Estimates from a network trained on simulations for real and hypothetical materials (not first-principles results).

Compound & Space group & Method & Predicted band gap [eV] \\
\hline
orthorhombic IrV$_2$O$_6$ & Cmmm, orthorhombic & ML-r2SCAN meta-GGA & 0.00 \\
rhombohedral Ca$_2$Zn$_6$C$_7$SeO$_{24}$ & R32, rhombohedral & ML-rev-vdW-DF2 & 3.35 \\
hexagonal Sc$_4$AlC$_2$Sb & P$\bar{6}$m2, hexagonal & ML-r2SCAN meta-GGA & 0.00 \\
rhombohedral K$_3$Na$_3$(BO$_3$)$_2$ & R$\bar{3}$c, rhombohedral & ML-DFT (PBEsol) & 2.76 \\